All values below are estimates from a machine-learned model of what the named method would give, not calculations or measurements. Some random noise has been added.

This section concerns an extra Hf atom between lattice sites and Au substituting for Ga in adjacent positions in the In0.5Ga0.5As, with In and Ga in alternate (001) planes (the real alloy is mostly random) lattice, whose neutral-pair binding energy (positive when the pair is more stable than its separate neutral parts) in surrogate HSE06 is 2.20 eV.
We consider one Sc atom in an interstitial position trapped by a vacancy decorated with two Be on adjacent substitutional sites in Si (Fd-3m) (remark: all defects neutral), for which the surrogate HSE06 interstitial-to-cluster binding energy is 3.5 eV.
The surrogate r2SCAN value of the work of separation for an overlayer of NiAl(110) on Al-ended Ti2AlC(0001) (211 MAX structure) with 5.6 atoms of Zr per square nanometre at the buried interface (remark: not checked against measurements) is 2.1 J/m2.
Question: For interstitial Ru in the interfacial region of amorphous Lu2O3/Ge(001) (remark: an idealized interface; a learned potential made the glass), what is the interfacial dopant segregation energy in surrogate r2SCAN? Answer: 0.08 eV.
Next is the nearest-neighbour pair of Cd on the Si sublattice and N substituting for O in α-quartz SiO2 (remark: all defects neutral), where surrogate HSE06 puts the binding energy at 1.4 eV.
The surrogate HSE06 number for the defect-pair binding energy (all species neutral, positive for attraction) of the In_Ge substitutional defect directly beside Al substituting for Ge in germanium is 0.1 eV.
The interfacial dopant segregation energy for substitutional Si at the interface between Zr3Si2 (U3Si2 type) and Ge(110) (remark: an idealized interface), according to surrogate r2SCAN, is about -0.3 eV.
Density functional theory with surrogate HSE06 puts the defect-pair binding energy for silicon containing substitutional Be and a single As atom replacing Si as nearest neighbours (remark: all defects neutral) at 2.0 eV.
For the total cluster binding energy for a cluster of one Zn and two Bi substituted next to a vacancy in Ge (remark: all defects neutral), the surrogate HSE06 value is about 4.8 eV.
Density functional theory with surrogate HSE06 puts the neutral-pair binding energy for a single vanadium atom replacing Si next to an extra Pt atom between lattice sites in SiGe, ordered as zinc blende (the real alloy is random) at 2.27 eV.
Surrogate r2SCAN energy of segregation (dopant at the optimal interface site minus dopant in the semiconductor) for an interstitial C atom placed at the HfSn-on-Si(001) interface (remark: an idealized interface): -2.1 eV.
For the Se_Si substitutional defect at the interface of Si(111) with an overlayer of W (bcc) (remark: an idealized interface), the interface segregation energy at the surrogate r2SCAN level of theory is about -1.90 eV.
Here the relaxed work of separation (cost per unit area of detaching the film, with the impurity on the more favourable face) for an interface holding Si at 12.5 atoms per nm² between RuAl(110) and Y-ended YB2(11-21) (aluminium diboride structure) (remark: this method has passed no lab check, and failed one on pairs that react) is given by surrogate r2SCAN+rVV10 as about 3.2 J/m².
We consider one H atom in an interstitial position trapped at a vacancy left by a missing Si atom in Si2N2O (Cmc21), for which the surrogate HSE06 binding energy (cost of moving the two defects far apart, all species neutral) is 5.73 eV.
